Rough figures, taken from calculations and perturbed at random

When an Al–Al defect pair (Al_Hf–Al_Hf) in ferroelectric orthorhombic HfO2 is calculated with approximate HSE (remark: the host may rearrange around Al_Hf–Al_Hf(0)), the binding energy Eb (energy cost of separating the pair) for (Al_Hf-Al_Hf)⁰ formed from Al_Hf⁰ + Al_Hf⁰ is 1.63 eV.

We ran approximate HSE on a Si–Y defect pair (Si_Al–Y_Al) in alpha-Al2O3 and found that its binding energy Eb (energy cost of separating the pair) for (Si_Al-Y_Al)¹⁻ formed from Si_Al¹⁻ + Y_Al⁰ is 1.27 eV.